Surrogate-model predictions

{"formula": "Nb5Se4(100) with a tantalum triselenide (001) overlayer", "xc": "estimated r2SCAN+rVV10", "work of interfacial separation [J m⁻²]": 1}
{"formula": "Cmcm ScGe(111) on Pcca BiGaO3(001)", "xc": "estimated r2SCAN+rVV10", "remark": "this method failed a lab check: work of separation", "work of interfacial separation [J m⁻²]": 1.3}
{"formula": "osmium(10-11) with a ZrIr3(111) overlayer", "xc": "estimated r2SCAN+rVV10", "work of interfacial separation [J m⁻²]": 6.2}
{"formula": "LaRu2(110) with a LiPb(10-11) overlayer", "xc": "estimated r2SCAN+rVV10", "work of interfacial separation [J m⁻²]": 2.2}